Machine-learning estimates, not calculations

surrogate HSE06 run on o-HfO₂ (space group No. 29), vanadium in an interstitial position neighboring C in an interstitial position (remark: shallow levels aren't counted) finished: (6+/5+) level relative to the valence band maximum = 2.39 eV
ML-HSE06 run on θ-Al₂O₃ (space group No. 12), vanadium in an interstitial position neighboring P incorporated on the O sublattice (remark: shallow levels aren't counted) finished: (0/1-) level relative to the valence band maximum = 5.85 eV
surrogate HSE06 run on monoclinic ZrO₂ (space group No. 14), (Mg(Zr)–As(Zr)) defect complex (remark: shallow levels aren't counted) finished: (1+/1-) level relative to the valence band maximum = 1.32 eV